## AgSr₂LiB₂S₆(111̄) (P2₁/c)
an ML model of the study of adsorption in HSE06+D4 (starting from r²SCAN+rVV10's structures) results
H* adsorption energy ΔE_ads (hybrid DFT, HSE06+D4): 0.95 eV

## non-crystalline As–Sb–Te–Se–S (13 at.% As, 16 at.% Sb, 49 at.% Te, 16 at.% Se and 6 at.% S)
ML-r²SCAN+D3 results
remark: a learned potential made the glass
predicted energy gap excluding band tails: 1.05 eV

## interface between Tl(0001) and corundum-type Al₂O₃(011̄2)
ML-r²SCAN+rVV10 with HSE06 band edges results
barrier height Φ_Bn: 3.73 eV

## SnSe2 (P-3m1), S on Se's site, in the growth that favours it most
ML-r²SCAN+rVV10 with HSE06 band edges results
remark: further charges may be stable
energy of defect formation with the Fermi level at the gap centre: 0.06 eV

## non-crystalline TaScOx (Ta:Sc = 77:23)
ML-r²SCAN+rVV10 results
remark: a learned potential made the glass
ΔE_form: -3.19 eV/atom

## non-crystalline Ge–Si–As–Te (54 at.% Ge, 11 at.% Si, 20 at.% As and 15 at.% Te)
ML-HSE results
remark: a learned potential made the glass
predicted energy gap excluding band tails: 1.46 eV

## AgSmO₂(112̄0) (R3̄m), from the bulk band edges
ML-r²SCAN results
remark: 4f levels left out
ionization potential (IP): 4.67 eV

## TiScSi₂ (P4/mmm)
ML-r²SCAN results
E_f: -0.65 eV/atom

## C₆H₁₆K₂Cl₄N₂(012) (P2₁/c), from the bulk band edges
ML-HSE results
ionization potential (IP): 7.36 eV

## Si2Sn3Br6F6 (Pc)
ML-r²SCAN and r²SCAN+rVV10 results
ε(0): 12.7

## SrNi5P3 (Cmcm)
ML-r²SCAN results
direction-averaged coefficient of linear thermal expansion (CLTE) at 300 K: 11.8 10⁻⁶/K

## Ta₂SnO₆ (P1̄), aluminum substitutional on tin
ML-r²SCAN with HSE06 band edges results
remark: further charges may be stable
(0/−) charge transition level above the VBM: 2.69 eV

## MnNiF (Cmc2₁)
ML-r²SCAN results
bulk elastic modulus: 91 GPa

## non-crystalline In–Ge–As (47 at.% In, 38 at.% Ge and 15 at.% As)
ML-r²SCAN with HSE06's shift results
remark: a learned potential made the glass; this method failed a lab check
predicted band gap energy by the Tauc method: 0.35 eV

## amorphous Ga0.6Sc0.4O1.5 on GaN
ML-r²SCAN with hybrid band edges results
remark: a learned potential made the glass; this method failed a lab check
conduction-band offset (insulator minus the semiconductor): 1.00 eV

## PtMo₆Ga₃N₃ (P4₂nm), neutral molybdenum vacancy, Mo-rich limit
ML-r²SCAN results
formation energy E_f: 1.17 eV

## BaMn(AsO4)2 (C2/m)
ML-r²SCAN+U results
average electron effective mass: 13.6 m_0

## amorphous La59P21Te20
ML-r²SCAN results
remark: a learned potential made the glass
ΔE_form: -1.20 eV/atom

## Zn₅Cd₂₄MgSe₃₀ (C2)
ML-HSEsol results
predicted band gap: 1.63 eV

## Sn (I4₁/amd), Mn in dilute solid solution
ML-r²SCAN results
solution energy relative to the elemental solute: 0.54 eV

## Ca₆Ra₂BaO₉(011) (Pmna), from the bulk band edges
ML-HSE results
ionization potential (IP): 3.85 eV

## hexagonal close-packed Mo, Rh in dilute solid solution
ML-r²SCAN results
solution energy relative to the elemental solute: 0.05 eV

## non-crystalline Ge–Sb–Te (25 at.% Ge, 3 at.% Sb and 72 at.% Te)
ML-r²SCAN+D3 results
remark: a learned potential made the glass
energy of formation per atom: 0.07 eV/atom

## Ca2AgZn3 (Cm), (11-2) surface
ML-BEEF-vdW, on RPBE's structures results
energy of adsorption E_ad of chlorine at the BEEF-vdW level: -2.36 eV